# Approximate values from a learned model for known or invented materials (not first-principles results)

crystal & symmetry & theory & reflectivity for light of wavelength 450 nm [%] \\
\hline
La6IrPt5 & Immm & ML-r2SCAN meta-GGA & 46.1 \\
barium platinum gallium arsenide Ba2Pt4Ga3As & P-4m2 & ML-r2SCAN meta-GGA & 46.3 \\
Hf5Ge3N & P63/mcm & ML-r2SCAN meta-GGA & 47.1 \\
Y2Cu2Zn & C2/c & ML-r2SCAN meta-GGA & 47.4 \\